CoRh2Te6 [C2/m] / ML-HSE06 / predicted E_gap 0.00 eV